The room-temperature ML-estimated formation enthalpy of DyBeOF₃ is -3.97 eV/atom.

The ML-estimated bandgap of Sr₆Ta₄P₂O₂₁ is 4.38 eV.

Q: What is the ML-estimated band gap energy of Tl₀.₈In₀.₉Sn₀.₂Se₂?
A: 1.70 electronvolts.

Assume the ML-estimated forbidden gap of AsOI is 2.43 electron-volts.

Here we consider Tl₀.₀₈Cs₀.₉₂I, which has an ML-estimated band gap energy of 4.9 electron volts.

Importantly, the ML-estimated band gap of Cu₂Ge₀.₅Si₀.₅Se₃ is 1.5 eV.

Using Mn₀.₉₃₁Co₀.₀₄₉Mg₀.₀₁Ca₀.₀₁CO₃? Its ML-estimated shear modulus μ is 44 GPa.

This thesis concerns Al₂Zn₃Se₆O₁₈, which has an ML-estimated band-gap energy of 4.57 eV.

Update: Ti₈N₇ ML-estimated stiffness coefficient C11 is 773 GPa.

# ML-estimated highest zone-center phonon frequency of Cr₅P₈Au₃Se₈S₁₈: 618 cm⁻¹

As for SnHg₂S₄, its ML-estimated highest phonon frequency is 44.0 meV.

It is well established that the ML-estimated total thermal conductivity of PtSeS is 16.4 W/(m K).

K(AsS2)2; ML-estimated thermal conductivity; 0.404 W m⁻¹ K⁻¹

The ML-estimated energy gap of Er1.06Lu0.94SO2 is 5.43 eV.

The ML-estimated lattice constant c of ScGa₂Ir₃ (No. 191) is 0.923 nm (room temperature).

At ambient conditions the ML-estimated band gap of Eu₃Y₄S₉ (No. 62) is 1.3 eV.